Provenance: each value below was estimated by a machine-learned model emulating the named method, and none was calculated or measured. Some random noise has been added.

With ML-HSE06 hybrid DFT, the binding energy (positive if they attract) (between neutral defects) for the complex formed by a Nb interstitial and a W substitutional on Si in ZrSiO₄ (zirconium silicate) (I4₁/amd, no. 141) is about 4.2 eV.
Evaluating the binding energy for neutral defects (positive means attraction) for the (Nb_Mg–V_Mg) defect complex in B1 magnesia with ML-HSE06 hybrid DFT gives 5.7 eV.
If ML-HSE06 hybrid DFT is used for a defect pair in single-layer MoSe2 with the Se vacancy next to a single Na atom replacing Mo, the resulting pair binding strength (energy by which the neutral pair lies below its separate neutral constituents) is 3.2 eV.
For the C-Sb pair (C_Si–Sb_O) in hafnon (hafnium(IV) silicate), the association energy (energy cost of separating the pair) for neutral defects expected from ML-HSE06 hybrid DFT is 2.4 eV.
The ML-HSE06 hybrid DFT result for the complex binding energy (neutral defects, energy released on pairing) of a S–H defect pair (SO–HO) in monoclinic zirconia (P2_1/c) is 0.38 eV.
The entry for the Ag_i–Al_i pair in InP records the ML-HSE06 hybrid DFT complex binding energy (neutral pair from neutral constituents, positive means attraction) as 0.7 eV.
What does ML-HSE06 hybrid DFT give for the binding energy (positive if they attract) (between neutral defects) of a W–O defect pair (W_i–O_i) in wurtzite beryllia? 5.9 eV.
With ML-HSE06 hybrid DFT, the association energy (neutral pair from neutral constituents, positive = bound) for the sulfur–sulfur complex (S(As)–S(i)) in zinc-blende BAs is 2.08 eV.
With exchange and correlation described by ML-HSE06 hybrid DFT, the binding energy of the complex (neutral pair from neutral constituents, positive if bound) for C on O's site next to interstitial Mo in anatase TiO2 (I41/amd) is about 4.87 eV.
